Estimates, from a fitted model

# ML-estimated high-frequency permittivity; ML-estimated E_g [electronvolts]; ML-estimated linear thermal expansion coefficient [10⁻⁶/K]; ML-estimated Debye θ [kelvin]
SrZn$_{3}$Ti$_{4}$O$_{12}$ | 5.4 3.06 10.0 589
YbH$_{3}$ | 7.3 1.81 19.8 347
BaF$_{4}$Fe$_{0.7565}$Ni$_{0.1335}$ | 2.28 3.46 17.2 301
HoAlS$_{3}$ | 6.0 3.14 11.5 316
In$_{0.2}$Ga$_{0.8}$P | 9.1 2.24 5.2 405
Ca$_{4}$Cd$_{2}$Sb$_{5}$Ag$_{3}$ | 13.7 0.59 18.0 222
Nd3Ge2BrO8 | 3.73 4.67 9.7 375
La$_{0.64}$In$_{0.13}$Ga$_{0.23}$N$_{0.95}$P$_{0.05}$ (#186) | 7.5 1.95 9.1 376
Dy$_{2}$Ti$_{2}$O$_{6.97}$N$_{0.03}$ | 5.1 3.50 9.8 527
La$_{3}$Mg$_{3}$Te$_{2}$As$_{3}$O$_{7}$ | 6.3 1.80 12.6 316
CaMn2Te2 | 8.3 1.33 16.6 211
Gd$_{2}$NiAgF$_{9}$ | 2.42 5.19 15.3 315
Pr$_{2}$CaTiO$_{6}$ (#14) | 4.57 3.59 9.7 465
Cd$_{2}$C | 11.3 0.68 14.4 291
Sr$_{1.83}$Mg$_{0.4}$Nb$_{1.6}$O$_{6.39}$ | 4.34 4.00 10.6 455
YRhO$_{3}$ | 6.7 1.83 8.3 472
Pb$_{3}$MgTa$_{2}$O$_{9}$ | 5.6 3.68 7.2 327
SCl$_{4}$ (#15) | 3.74 3.25 37.9 152
ordered Ho$_{3}$Zn$_{0.5}$Cd$_{1.5}$CrS$_{8}$ | 6.2 1.81 8.8 261
K$_{0.22}$Na$_{0.78}$Cl | 2.32 8.25 39.0 291
Ge$_{2}$Sb$_{2}$O$_{4}$Se | 7.1 1.99 12.4 266
Pb$_{1.83}$Mg$_{0.1}$Ta$_{1.9}$O$_{6.39}$ | 5.7 3.57 6.2 322
CdCl | 4.24 3.54 39.7 160
Sr$_{2}$Mg$_{2}$Ga$_{12}$O$_{22}$ | 3.01 4.83 6.3 423